Estimated by a model fitted to DFT

{"formula": "monoclinic Ta6S(100) grown on hexagonal Pt2B(0001)", "xc": "estimated r2SCAN+rVV10", "work of separation [J/m²]": 4.05}
{"formula": "cubic Mo3Ga(111) grown on hexagonal Cd(10-11)", "xc": "estimated r2SCAN+rVV10", "work of separation [J/m²]": 2.83}
{"formula": "cubic KBr(110) grown on cubic GaN(110)", "xc": "estimated r2SCAN+rVV10", "work of separation [J/m²]": 0.7}
{"formula": "Cmcm YSi(001) on Pnma NiGe(011)", "xc": "estimated r2SCAN+rVV10", "work of separation [J/m²]": 2.35}
{"formula": "cubic Cu(100) grown on trigonal Se(10-10)", "xc": "estimated r2SCAN+rVV10", "remark": "this method failed a lab check: work of separation", "work of separation [J/m²]": 1.8}
{"formula": "Pm-3m YbHg(110) on I4/mmm Ca4Bi2O(001)", "xc": "estimated r2SCAN+rVV10", "remark": "this method failed a lab check: work of separation", "work of separation [J/m²]": 0.94}
{"formula": "cubic ScF3(110) grown on tetragonal BaSrTi2O6(100) [perovskite (110)]", "xc": "estimated r2SCAN+rVV10", "work of separation [J/m²]": 2.15}
{"formula": "hexagonal Ti3Al(10-10) grown on tetragonal CrO2(100)", "xc": "estimated r2SCAN+rVV10", "work of separation [J/m²]": 5.28}
{"formula": "cubic C(110) grown on monoclinic SrBi2O4(100)", "xc": "estimated r2SCAN+rVV10", "work of separation [J/m²]": 0.75}
{"formula": "SrF2(111) with an Al3Sc(111) overlayer", "xc": "estimated r2SCAN+rVV10", "remark": "this method failed a lab check: a work of adhesion's change between two substrates", "work of separation [J/m²]": 0.43}
{"formula": "LiGaO2(100) with a Cu3Au(111) overlayer", "xc": "estimated r2SCAN+rVV10", "remark": "this method failed a lab check: a work of adhesion's change between two substrates", "work of separation [J/m²]": 1.55}
{"formula": "C2/m TaTe2(20-1) on Ibam V6Si5(010)", "xc": "estimated r2SCAN+rVV10", "work of separation [J/m²]": 1}
{"formula": "orthorhombic TiSi(210) grown on tetragonal Ir3Si(101)", "xc": "estimated r2SCAN+rVV10", "work of separation [J/m²]": 4.56}
{"formula": "orthorhombic Cu3Al(001) grown on tetragonal In(001)", "xc": "estimated r2SCAN+rVV10", "work of separation [J/m²]": 1.94}
{"formula": "hexagonal Mg(10-10) grown on rhombohedral La2GeI2(0001)", "xc": "estimated r2SCAN+rVV10", "remark": "this method failed a lab check: work of separation", "work of separation [J/m²]": 0.28}
{"formula": "Re-terminated ReB2(0001) with a Mg(0001) overlayer", "xc": "estimated r2SCAN+rVV10", "remark": "this method has passed no lab check, and failed one on pairs that react", "work of separation [J/m²]": 2.8}
{"formula": "hexagonal Zr2InN(0001) grown on tetragonal NbRu(101)", "xc": "estimated r2SCAN+rVV10", "work of separation [J/m²]": 4.4}
{"formula": "P-3m1 HfTe2(0001) on Pm-3m BaMoO3(100)", "xc": "estimated r2SCAN+rVV10", "work of separation [J/m²]": 0.91}
{"formula": "P63/mcm Hf5Al3N(0001) on F-43m AlAs(111)A", "xc": "estimated r2SCAN+rVV10", "remark": "this method failed a lab check: work of separation", "work of separation [J/m²]": 2.75}
{"formula": "tetragonal Mo5Si3(100) grown on orthorhombic CaAg(010)", "xc": "estimated r2SCAN+rVV10", "work of separation [J/m²]": 2.02}
{"formula": "cubic NiAl(110) grown on cubic PdGa(100)", "xc": "estimated r2SCAN+rVV10", "work of separation [J/m²]": 2.74}
{"formula": "cubic Ac(110) grown on cubic Cr(110)", "xc": "estimated r2SCAN+rVV10", "work of separation [J/m²]": 2.23}
{"formula": "Fm-3m Ir(111) on P63/mmc Tm(0001)", "xc": "estimated r2SCAN+rVV10", "work of separation [J/m²]": 5.15}
{"formula": "tetragonal Ba2Nb5O9(001) grown on cubic GeTe(111)", "xc": "estimated r2SCAN+rVV10", "remark": "this method failed a lab check: work of separation", "work of separation [J/m²]": 0.96}
{"formula": "hexagonal CuScO2(11-22) grown on cubic Si(110)", "xc": "estimated r2SCAN+rVV10", "work of separation [J/m²]": 2.03}
{"formula": "hexagonal Ta2GaC(0001) grown on hexagonal NdGa2(10-11)", "xc": "estimated r2SCAN+rVV10", "work of separation [J/m²]": 3.45}
{"formula": "orthorhombic SrSn(010) grown on hexagonal WB2(0001)", "xc": "estimated r2SCAN+rVV10", "work of separation [J/m²]": 1.92}
{"formula": "TiAl-terminated Ti3AlC(111) with a Pb(001) overlayer", "xc": "estimated r2SCAN+rVV10", "remark": "this method has passed no lab check, and failed one on pairs that react", "work of separation [J/m²]": 1.98}
{"formula": "tetragonal MoO2(001) grown on cubic BaTe(100)", "xc": "estimated r2SCAN+rVV10", "remark": "this method failed a lab check: work of separation", "work of separation [J/m²]": 1.3}
{"formula": "tetragonal MnPt(101) grown on monoclinic Lu2Si2O7(110)", "xc": "estimated r2SCAN+rVV10", "remark": "this method failed a lab check: work of separation", "work of separation [J/m²]": 1.03}
{"formula": "hexagonal BaAg5(11-21) grown on cubic K2Pt(110)", "xc": "estimated r2SCAN+rVV10", "remark": "this method failed a lab check: work of separation", "work of separation [J/m²]": 0.98}
{"formula": "cubic TmTl(110) grown on cubic HgPo(110)", "xc": "estimated r2SCAN+rVV10", "work of separation [J/m²]": 1.94}